Estimated by a model fitted to DFT

compound	functional	W_sep [J/m2]
P-3m1 Ti2O(10-10) on Fm-3m YSe(100)	estimated r2SCAN+rVV10	2.11